Estimated by a model fitted to DFT

m-HfO2, N_i defect in the first coordination shell of an extra F atom between lattice sites; ML-estimated HSE06; complex binding energy, F_i(0) + N_i(+2) → F_i–N_i(+2) 1.42 eV
3C-SiC, C vacancy with substitutional P on the Si site as its nearest neighbour; surrogate HSE06; equilibrium binding energy at mid-gap -0.29 eV
wurtzite GaN, F_i-Fe_i pair; ML-estimated HSE06; binding energy associated with F_i(-1) + Fe_i(+2) → F_i–Fe_i(+1) 1.59 eV